| compound | space group | case | functional | remark | result |
|---|---|---|---|---|---|
| amorphous B53Al36Zr11 oxide | - | - | ML-r²SCAN+rVV10 | a learned potential made the glass | E 81 GPa |
| TiGe64 | P-43m | (100) surface | an ML model of the study of adsorption in HSE06+D4 (starting from r²SCAN's structures) | - | ΔE_ads(CO) at the HSE06-D4 level -0.82 eV |
| silver scandium telluride AgScTe2 | No. 42 | - | ML-DFT-r2SCAN | - | hole effective mass 0.305 m₀ |
| cubic Ir(110) contact to rhombohedral LaCuO2(01-12) | - | - | ML-r²SCAN+rVV10 with HSE06 band edges | this method failed a lab check | electron Schottky barrier 1.91 eV |
| interface of InAlP (In fraction 0.5625) with InGaAs (In fraction 0.375) on a (001) GaAs substrate | - | - | ML-HSE06 with spin–orbit coupling | this method failed a lab check | conduction-band offset (In0.375Ga0.625As minus In0.5625Al0.4375P) -0.54 eV |
| Mg6Cd2SeS7 | I4/mmm | - | ML-DFT-r2SCAN | - | bulk modulus B 79 GPa |
| Cs2NbCl4F2 | No. 139 | - | ML-r²SCAN+rVV10 | - | effective mass of electrons 20.0 m₀ |
| interface of Al0.75Ga0.25As0.625Sb0.375 with AlGaSb (Al fraction 0.25) on a (001) InP substrate | - | - | ML-HSE06 with spin–orbit coupling | this method failed a lab check | conduction-band offset (Al0.25Ga0.75Sb minus Al0.75Ga0.25As0.625Sb0.375) 0.04 eV |
| CaYZn9AgAu | No. 74 | - | ML-DFT-r2SCAN | - | formation enthalpy -0.30 eV per atom |
| cerium iridium carbide CeIr2C2 | No. 70 | paired C-on-Ir and Ir-on-C antisites, charge: 0 | ML-DFT-r2SCAN | - | formation energy of a close antisite pair 3.69 eV |
| Be2Al3PN6 | No. 157 | - | ML-DFT-r2SCAN | - | electronic contribution to the dielectric constant 4.29 |
| interface of β-Al0.5In0.5GaO3 with β-AlGaO3 on a (−201) β-AlIn0.5Ga0.5O3 substrate | - | - | an ML model of a dielectric-dependent hybrid with spin–orbit coupling | this method failed a lab check | valence-band offset (β-Al0.5In0.5GaO3 minus β-AlGaO3) 0.48 eV |
| GeSiSe glass (atomic ratio Ge:Si:Se = 55:16:29) | - | - | ML-r²SCAN with HSE06's shift | a learned potential made the glass; this method failed a lab check | predicted Tauc bandgap Eg 0.75 eV |
| K2NaLiNb4O8 | No. 15 | - | ML-r²SCAN+rVV10 | - | formation enthalpy -2.48 eV per atom |
| AgZnScS3 | Cm | - | ML-r²SCAN+rVV10 | - | G-modulus 20.6 GPa |
| hexagonal WN(0001) contact to cubic PbSe(111) | - | - | ML-r²SCAN+rVV10 with HSE06 band edges | this method failed a lab check | electron Schottky barrier -0.21 eV |